| formula | functional | density [g/cm³] |
|---|---|---|
| Ge9Si20Sb25Se46 glass | an ML model of a learned potential | 4.21 |
| (Al2O3)0.38(SiO2)0.592(La2O3)0.028 glass | an ML model of a learned potential | 2.73 |
| Si12As18S70 glass | an ML model of a learned potential | 2.24 |
| Ge0.89Ti0.07Sc0.04O1.644N0.224 glass | an ML model of a learned potential | 3.49 |
| Y0.39Si0.37Al0.19Ti0.05O1.33N0.253 glass | an ML model of a learned potential | 3.82 |
| amorphous As30S62Te8 | an ML model of a learned potential | 3.13 |
| Al13Ge33S54 glass | an ML model of a learned potential | 3.12 |
| amorphous Ge23Sb17Si15Te38Se7 | an ML model of a learned potential | 4.94 |
| Ga26Ge25S49 glass | an ML model of a learned potential | 3.63 |
| Si10As17Te36Se37 glass | an ML model of a learned potential | 4.51 |
| amorphous Ti62Al38 oxynitride with 19% N | an ML model of a learned potential | 4.00 |
| Ga12Ge34As7S47 glass | an ML model of a learned potential | 3.68 |